glassy In0.61Ga0.33Hf0.06O1.53
functional: ML-r2SCAN+rVV10
remark: a learned potential made the glass
ΔE_f: -1.99 eV per atom

glassy Hf0.45Zr0.28Al0.27OxNy (N/(N+O) = 0.07)
functional: ML-r2SCAN+rVV10
remark: a learned potential made the glass
ΔE_f: -3.43 eV per atom